Rough figures, taken from calculations and perturbed at random

With approximate r2SCAN, we obtain for Sn migration by the interstitial mechanism in ZrSiO4 [I41/amd] (zircon-type, charge +4) (remark: In r2SCAN a form with the displaced host atom further from the guest, or the host further rearranged, lies up to 0.6 eV below the lowest compact form) a migration barrier height along [0 0 1] of 0.32 eV.

With approximate HSE06, we obtain for Te migration by the vacancy mechanism in GaAs [F-43m] (zinc-blende, on As's site, paired with a vacancy of As, charge -2) a migration barrier for 3D diffusion of 3.08 eV.

With approximate r2SCAN, we obtain for migration of the P interstitial in YOF (yttrium oxyfluoride) [R-3m] (rhombohedral, q=+5) (remark: r2SCAN's barrier changed by -0.77 eV from the smaller supercell to the larger, so it may not be converged in the cell's size; In r2SCAN another form that isn't compact lies up to 0.1 eV below the one that the barrier counts from; In r2SCAN the search met a form with two or more host atoms on other elements' sites, 4.0 eV under the path's top; The r2SCAN search in 96 sites also met a path whose top is at only about 1.8 eV; The lowest form's or the saddle's largest moves, in the smaller cell and then in HSE06, add up to over 0.8 Å, so HSE06's value is less sure) a migration energy barrier Em parallel to the (0 0 1) plane of 2.7 eV.

With approximate r2SCAN, we obtain for migration of the H interstitial in GaP (gallium(III) phosphide) [F-43m] (zinc-blende, q=+1) a migration barrier for 3D diffusion of 0.89 eV.

Calculations on Au migration by the interstitial mechanism in AlN [P63mc] (wurtzite, charge +1) with approximate r2SCAN yield a migration energy barrier Em parallel to the (0 0 1) plane of 0.81 eV.

With approximate r2SCAN, we obtain for migration of the Ru interstitial in ZrO2 (zirconium oxide) [P21/c] (monoclinic, q=+4, unpaired electrons: 2) a migration barrier height along [1 0 1] of 3.06 eV.

Calculations on migration of the Ag interstitial in ZnS (zinc(II) sulfide) [F-43m] (zinc-blende, q=+1) with approximate r2SCAN yield a migration barrier for 3D diffusion of 0.29 eV.

With approximate r2SCAN, we obtain for Hf migration by the vacancy mechanism in BAs [F-43m] (zinc-blende, on B's site, paired with a vacancy of B, charge -2) (remark: In r2SCAN the search met a form with two or more host atoms on other elements' sites, 1.5 eV under the path's top; In r2SCAN, at the lowest form, the triplet lies only +0.37 eV from the closed shell before it relaxes, and it has a path only in the smaller cell) a migration barrier for 3D diffusion of 3.36 eV.